Estimated by a model fitted to DFT

estimated r2SCAN+rVV10 run on Pm-3m TiRe(111) on Pm-3m Ni3Ge(111) finished: work of separation = 4.22 J/m²
estimated r2SCAN+rVV10 run on film of I4/mcm W5Si3 (100) on P4_2/mnm TaO2 (100) finished: work of separation = 1.57 J/m²
estimated r2SCAN+rVV10 run on film of Pnma Co2Si (100) on C2/c ZrMo2O8 (20-1) (remark: this method failed a lab check: work of separation) finished: work of separation = 1.87 J/m²
estimated r2SCAN+rVV10 run on film of Fd-3m LaRh2 (100) on P-3m1 Ag2BaS2 (0001) (remark: this method failed a lab check: work of separation) finished: work of separation = 2.29 J/m²
estimated r2SCAN+rVV10 run on film of P6_3/mmc Mg (0001) on Fm-3m Ag (100) finished: work of separation = 1.94 J/m²
estimated r2SCAN+rVV10 run on R-3m Ti8C5(01-12) on Im-3m Li(110) finished: work of separation = 1.55 J/m²
estimated r2SCAN+rVV10 run on film of P4_2/mnm V8N (100) on F-43m LiAlGe (110) (remark: this method failed a lab check: work of separation) finished: work of separation = 3.37 J/m²
estimated r2SCAN+rVV10 run on film of R-3m LiCoO2 (0001) on Fddd RuGa2 (001) finished: work of separation = 1.15 J/m²